Task: estimate the ML-r2SCAN shifted to the HSE06 gap result for Sr3ZnAl4O10 (space group Pca2_1, #29).
Answer: threshold energy for direct absorption of 10 per micrometer 6.61 eV

Q: What does ML-r2SCAN+rVV10 give for Nb3N2 (space group Cmmm, #65)?
A: The vibrational free energy at 1000 K is -231 meV atom⁻¹.

Task: estimate the ML-DFT-r2SCAN result for Ba3Sc2N4 (space group C2/c, #15).
Answer: c-axis hole mass mh,c 1.77 m₀

Q: What does ML-r2SCAN + spin-orbit coupling give for BaSc2Ge2O8 (space group Cc, #9)?
A: The magnitude of the conduction-band spin splitting is 0.0 meV.

Task: estimate the ML-GW (G0W0 from r2SCAN) result for RuSi64 (space group P-43m, #215).
Answer: predicted Eg (direct) 1.19 eV

Task: estimate the ML-DFT-r2SCAN result for Li6SrNi2 (space group Pnnm, #58).
Answer: modulus of elasticity in tension 29.6 GPa

Task: estimate the ML-DFT-r2SCAN result for Ca4Mg2AlCuAu6 (space group Cm).
Answer: maximum plasma frequency 4.77 eV

Q: What does ML-DFT-r2SCAN give for CaAl2Ge2O8 (space group P-3, #147)?
A: The glass limit of κ_lat is 1.34 W m⁻¹ K⁻¹.

Task: estimate the ML-DFT-r2SCAN result for ordered Nb0.5Ta0.5Ir (space group R-3m, #166).
Answer: imaginary part of the dielectric constant due to interband transitions at 1.5 eV 17.2

Q: What does ML-DFT-r2SCAN give for Ca9Hf7Si10Pd3 (space group Imm2)?
A: The modulus of elasticity in tension is 115 GPa.

Q: What does ML-r2SCAN+rVV10 shifted to the HSE06 gap give for RbAuTe (space group Pmma, #51)?
A: The Δn(λ → ∞) is 0.81.

Q: What does ML-DFT-r2SCAN give for YVCo2Sb2 (space group P21)?
A: The elastic constant C33 is 212 GPa.